Learned estimates of DFT results for real and hypothetical materials (not first-principles results).

At the ML-HSE06 level, Mg3MnS4 (space group P-43m) shows an estimated energy band gap of 3.99 eV.
At the ML-r2SCAN level, a VP₄/diamond(110) Schottky contact shows an interfacial energy per unit area (γ_int) of 3.73 J m-2.
According to ML-DD-RSH-CAM, O on Ge's site in Ge7Si9 (space group Pm) (remark: further charges may be stable) has a (0/−) defect level above the top of the valence band of 0.73 eV.
At the ML model of the study of a defect (r2SCAN, against HSE06's band edges) level, fluorine in an interstitial position in tetragonal MoLa₂O₆ (space group I4₁/acd) (remark: further charges may be stable) shows a defect formation energy at mid-gap under the most favorable growth conditions of 1.52 eV.
According to ML-r2SCAN, tetragonal IrAl₂Sc₂Ba (space group P4₂/mmc) has an E_f of -0.55 eV atom⁻¹.
At the ML-r2SCAN with HSE06 band edges level, a vacant fluorine site in rhombohedral strontium hexafluorogermanate (SrGeF₆) (space group R3̄m) (in the growth that favours it most) (remark: further charges may be stable) shows a defect formation energy at mid-gap of 0.65 eV.
According to ML-r2SCAN+rVV10, the (11-26) surface of InSn2N (space group R3m) has a surface energy per unit area of 0.59 J m-2.
At the ML-r2SCAN+rVV10 with HSE06 band edges level, Sc on Se's site in YScSe3 (space group Cc) (remark: further charges may be stable) shows a (0/−) defect level above the top of the valence band of 1.70 eV.
According to ML-r2SCAN, the (112) facet of tetragonal V₂CaGe₂ (space group P4/nmm) has a vacuum work function of 3.87 eV.
According to ML-RPBE, the (201) facet of monoclinic ordered Cd₀.₅Zn₀.₅S (space group Cm) has an adsorption energy of atomic nitrogen at the GGA-RPBE level of 2.61 eV.
At the ML-r2SCAN+rVV10 level, orthorhombic NbSr₃Te₄ (space group Fmm2) shows a directionally averaged lattice thermal conductivity κ_l at 300 K for a monoisotopic composition (Peierls–Boltzmann equation, r2SCAN) of 1.79 W m-1 K-1.
At the ML-r2SCAN level, the (101̄1) facet of hexagonal Sr₅Sb₃H (space group P6₃/mcm) (from the bulk band edges) shows a VBM depth below vacuum of 2.85 eV.
At the ML-r2SCAN+rVV10 level, the Ir(001)–AlF₃(011̄2) interface (remark: this method failed a lab check) shows an ideal work of separation of 0.46 J m-2.
According to ML-r2SCAN, trigonal Mg₄As₂O₉ (space group P3̄c1) has a shear modulus G of 98 GPa.
At the ML-r2SCAN+rVV10 level, the (0001) surface of Au3NbTe4 (space group P-3m1) shows a vacuum work function of 4.72 eV.
According to ML-r2SCAN+rVV10, triclinic AgI₅ (space group P1̄) has a m_h of 0.93 m_e.
According to ML-r2SCAN, WLu on a-HfSiO₄ (remark: a learned potential made the glass; this method failed a lab check) has a Φ_m,eff of 3.75 eV.
According to ML-r2SCAN, monoclinic TiNaOF₃ (space group P2₁/c) has a m_h of 7.5 m_e.
According to ML-r2SCAN+rVV10, monoclinic CdH₁₉C₂S₂N₄O₁₂ (space group P2₁/c) has an estimated energy band gap of 5.07 eV.
At the ML-r2SCAN level, CoWB metallic glass (atomic ratio Co:W:B = 69:10:21) (remark: a learned potential made the glass) shows an E_form of 0.08 eV atom⁻¹.
According to ML-r2SCAN, tetragonal Sn₂Pt₂CoMnTi₂ (space group P4̄m2) has a plasma energy of 2.55 eV.
At the ML-r2SCAN level, orthorhombic Li₁₅RaB₂As₃O₇ (space group Pnnm) shows a m_e* of 0.65 m_e.
At the ML-PBEsol level, orthorhombic Mn₃LuC₃ (space group Cmcm) shows a K_0 of 233 GPa.
At the ML-r2SCAN level, amorphous Ti49La39Si12 oxide (remark: a learned potential made the glass) shows an estimated E_g including tail states of 3.39 eV.
According to ML-r2SCAN, Y and Pt on each other's sites in monoclinic Y₅Pt₂ (space group C2/m) (charge: 0) has a defect formation energy E_form of a closely spaced antisite pair of 2.90 eV.
According to ML-r2SCAN, Si and Pb on each other's sites in orthorhombic lead fluorosilicate (PbSiF₆) (space group P2₁2₁2₁) (charge: 0) has a defect formation energy E_form of a closely spaced antisite pair of 5.26 eV.
According to ML-r2SCAN, trigonal Pd₄SnCaSr₁₂ (space group P3m1) has a plasma energy of 1.54 eV.
At the ML-r2SCAN+rVV10 with HSE06 band edges level, the CuZn(110)–ScN(001) interface shows an E_c − E_F at the interface of -0.10 eV.
At the ML-r2SCAN level, Y6As3P2Se (space group C2/m) shows a K_0 of 85 GPa.
According to ML-r2SCAN, hexagonal Ni₃GaAl₇La₇Sr₅O₃₄ (space group P6̄2m) has an E_f of -3.01 eV atom⁻¹.
At the ML-r2SCAN level, orthorhombic Tl₂CsF₇ (space group Cmmm) shows a m_h of 4.5 m_e.
At the ML-LDA level, the (100) facet of orthorhombic Mn₃Mg₂Ge₄ (space group Pnma) shows a vacuum work function of 4.28 eV.